Surrogate-model predictions

1. Fm-3m Rh(111) on Cmcm SrSn(001): ML-predicted r2SCAN+rVV10 work of separation 2.41 J/m²
2. TaN(101̄0) [P6̄m2]/BaNiO₃(101̄0) [P6₃/mmc] stack: ML-predicted r2SCAN+rVV10 (remark: this method failed a lab check: work of separation) work of separation 0.47 J/m²
3. PbI₂(0001) [P6₃mc] [4H polytype]/Cu₂ZnGeSe₄(001) [I4̄2m] stack: ML-predicted r2SCAN+rVV10 work of separation 0.25 J/m²
4. Cr₃C(001) [Pnma]/CoSi₂(110) [Fm3̄m] stack: ML-predicted r2SCAN+rVV10 work of separation 4.88 J/m²
5. As₂Se₃(010) [P2₁/c]/Rb₂Te(110) [Fm3̄m] stack: ML-predicted r2SCAN+rVV10 work of separation 0.35 J/m²
6. W(110) [Im3̄m]/BaZnOS(110) [Cmcm] stack: ML-predicted r2SCAN+rVV10 (remark: this method failed a lab check: work of separation) work of separation 1.99 J/m²
7. R-3c GaBO3(10-11) on P3121 BeF2(10-10): ML-predicted r2SCAN+rVV10 work of separation 1.03 J/m²
8. GaP(110) [F4̄3m]/NaCl(110) [Fm3̄m] stack: ML-predicted r2SCAN+rVV10 work of separation 0.73 J/m²
9. Ba₂CaWO₆(001) [I4/m]/MoTe₂(0001) [P6₃/mmc] stack: ML-predicted r2SCAN+rVV10 work of separation 0.4 J/m²
10. Nb(100) [Im3̄m]/W(110) [Im3̄m] stack: ML-predicted r2SCAN+rVV10 work of separation 4.92 J/m²
11. AuSn(0001) [P6₃/mmc]/Mg(0001) [P6₃/mmc] stack: ML-predicted r2SCAN+rVV10 work of separation 2.2 J/m²
12. Ce(001) on B-ended ZrB2(0001) (aluminium diboride structure): ML-predicted r2SCAN+rVV10 (remark: this method has passed no lab check, and failed one on pairs that react) work of separation 5.17 J/m²
13. Ta₂GaC(0001) [P6₃/mmc]/Cu₃Ge(001) [Pmmn] stack: ML-predicted r2SCAN+rVV10 work of separation 4.08 J/m²
14. Y₂C₃(100) [I4̄3d]/Au(100) [Fm3̄m] stack: ML-predicted r2SCAN+rVV10 work of separation 2.48 J/m²
15. HfGeO₄(112) [I4₁/a]/Ba₂ZnAs₂(010) [Ibam] stack: ML-predicted r2SCAN+rVV10 work of separation 1.14 J/m²
16. NiSb₂(010) [Pnnm]/ZnTe(110) [F4̄3m] stack: ML-predicted r2SCAN+rVV10 (remark: this method failed a lab check: work of separation) work of separation 0.44 J/m²